# Approximate values from a learned model for real and hypothetical materials (not calculations)

Calculations on sodium neptunium fluoride (Na2NpF6) (C2) with ML-r2SCAN (remark: without LO-TO splitting) yield a top zone-centre optical mode of 495 cm⁻¹.

Calculations on Li2OHI (Pnma) with ML-HSE06 (remark: without LO-TO splitting) yield a top zone-centre optical mode of 3698 cm⁻¹.